Estimates, from a fitted model

# ML-estimated Debye temperature Θ_D [kelvin]; ML-estimated linear thermal expansion coefficient [10⁻⁶/K]; ML-estimated heat conductivity [W/(m K)]; ML-estimated modulus of elasticity [GPa]
Fd-3m CsS2 = 133 32 0.75 14.9
EuMn$_2$Bi$_2$ = 174 14 3.4 53
AlNb$_4$Ni = 381 8 12 211
Cs3FeSe3 = 126 28 0.61 18.9
Mn$_{2.66}$Co$_{0.2}$B$_2$Rh$_{4.8}$ = 363 11 13 223
ScPtAs = 288 10 4.1 145
BaZn$_7$ = 311 21 23 103
TaFeRe = 349 7.3 11 319
Ga5P3Se2O = 307 7.3 3.2 86
monoclinic TaPd$_{0.75}$Fe$_{0.48}$Te$_3$ (P2$_1$/m, no. 11) = 160 14 1.2 51
tetragonal Ba$_5$In$_4$Sb$_5$ (P4nc, no. 104) = 166 17 0.9 47.1
CaFe$_{0.41}$Ni$_{0.59}$O$_3$ = 510 11 2.8 169
Bi$_2$Te$_3$WO$_{12}$ = 248 14 1.0 73
Al$_2$Mo$_3$N = 380 8 6.7 260
SnCl$_3$ = 153 29 0.8 17.7
tetragonal Al$_{0.12}$Ti$_{1.88}$Rh (I4/mmm, no. 139) = 388 10 13 171
Ti$_{0.96}$Co$_{0.04}$O$_2$ = 707 7.3 6.5 247
Ni$_2$TiB$_2$C = 568 8 24 264
As$_{0.94}$Sb$_{0.06}$ = 264 17 3.0 71
HSi1.8Ge0.2 = 385 12 8 54
Ba$_2$Sb = 160 20 1.4 40.4
Rb$_8$Li$_2$Ge$_3$Cl$_{22}$ = 177 36 0.56 18.7
Gd$_{0.7}$Zr$_{0.3}$ = 197 10 7.7 62
Ta$_2$B$_2$Co = 534 6.7 31 477